Surrogate-model predictions

According to surrogate r2SCAN+rVV10, AlF3(0001) with a FeSn(0001) overlayer (remark: this method failed a lab check: work of separation) has a work per unit area to separate the interface into two free surfaces of 0.6 J/m^2. At the surrogate r2SCAN+rVV10 level, PtSn(10-10) with a HgPo(100) overlayer shows a work per unit area to separate the interface into two free surfaces of 1.3 J/m^2. According to surrogate r2SCAN+rVV10, Ca2PI(10-14) with a CsCl(110) overlayer has a work per unit area to separate the interface into two free surfaces of 0.43 J/m^2. At the surrogate r2SCAN+rVV10 level, MgAu(111) with a Ti2GaN(0001) overlayer shows a work per unit area to separate the interface into two free surfaces of 3.37 J/m^2. At the surrogate r2SCAN+rVV10 level, P-31m Ta2N(11-2-1) on P63/mmc Er(0001) shows a work per unit area to separate the interface into two free surfaces of 3.5 J/m^2. According to surrogate r2SCAN+rVV10, Cu3Au(111) on CaWO4(001) (scheelite type) (remark: this method failed a lab check: a work of adhesion's change between two substrates) has a reversible work per unit area to separate the interface into two free surfaces of 0.46 J/m^2. At the surrogate r2SCAN+rVV10 level, La2Sn2O7(100) with an In(001) overlayer (remark: this method failed a lab check: work of separation) shows a work per unit area to separate the interface into two free surfaces of 1.98 J/m^2. At the surrogate r2SCAN+rVV10 level, Fm-3m PbS(100) on Fm-3m BaF2(110) shows a work per unit area to separate the interface into two free surfaces of 0.54 J/m^2. According to surrogate r2SCAN+rVV10, NbGa3(001) with a TiGa3(112) overlayer has a work per unit area to separate the interface into two free surfaces of 3.14 J/m^2. According to surrogate r2SCAN+rVV10, Cmcm NbB(010) on P41212 Ti5Si4(100) has a work per unit area to separate the interface into two free surfaces of 4.2 J/m^2. According to surrogate r2SCAN+rVV10, Li2S(110) with a CuGaSe2(101) overlayer has a work per unit area to separate the interface into two free surfaces of 0.51 J/m^2. According to surrogate r2SCAN+rVV10, cubic SrZrO3(100) with a Li2S(110) overlayer has a work per unit area to separate the interface into two free surfaces of 0.93 J/m^2. At the surrogate r2SCAN+rVV10 level, GaAs(110) with a BeF2(10-11) overlayer shows a work per unit area to separate the interface into two free surfaces of 0.28 J/m^2. According to surrogate r2SCAN+rVV10, Fm-3m Ag(111) on P21/m ZrTe3(001) has a work per unit area to separate the interface into two free surfaces of 0.97 J/m^2. According to surrogate r2SCAN+rVV10, Bi2Te3(0001) with an YAg(111) overlayer (remark: this method failed a lab check: work of separation) has a work per unit area to separate the interface into two free surfaces of 2.31 J/m^2. At the surrogate r2SCAN+rVV10 level, I4/mmm Pa(110) on P63/mmc WS2(0001) (remark: this method failed a lab check: work of separation) shows a work per unit area to separate the interface into two free surfaces of 1.93 J/m^2. According to surrogate r2SCAN+rVV10, Fm-3m Al(100) on P63/mmc MoS2(0001) (remark: this method failed a lab check: work of separation) has a work per unit area to separate the interface into two free surfaces of 0.42 J/m^2. According to surrogate r2SCAN+rVV10, AgSbF6(100) with a V3Ge(100) overlayer (remark: this method failed a lab check: work of separation) has a work per unit area to separate the interface into two free surfaces of 2.04 J/m^2. According to surrogate r2SCAN+rVV10, P63/mmc Ti3Al(10-10) on C2/m CoGe(001) has a work per unit area to separate the interface into two free surfaces of 4.47 J/m^2. At the surrogate r2SCAN+rVV10 level, wurtzite CuI(10-10) with a Cs2P3(111) overlayer shows a work per unit area to separate the interface into two free surfaces of 0.33 J/m^2. According to surrogate r2SCAN+rVV10, Na2S(110) with an AlGaN2(010) [wurtzite (10-10)] overlayer has a work per unit area to separate the interface into two free surfaces of 0.88 J/m^2. According to surrogate r2SCAN+rVV10, K3OI(100) with a VRh3(110) overlayer (remark: this method failed a lab check: work of separation) has a work per unit area to separate the interface into two free surfaces of 2.05 J/m^2. At the surrogate r2SCAN+rVV10 level, Fd-3m YRh2(100) on Pbca HfO2(010) (remark: this method failed a lab check: work of separation) shows a work per unit area to separate the interface into two free surfaces of 2.31 J/m^2. According to surrogate r2SCAN+rVV10, TaGe2(10-10) with a Nb(100) overlayer has a work per unit area to separate the interface into two free surfaces of 4.05 J/m^2.